crystal & symmetry & functional & remark & highest zone-center phonon frequency [cm-1] \\
\hline
tetragonal RbLiRuF$_{6}$ & I-4, tetragonal & ML-r²SCAN+U & without LO-TO splitting & 633 \\
SrPr2Lu2O7 & P21 & ML-r2SCAN & without LO-TO splitting & 644 \\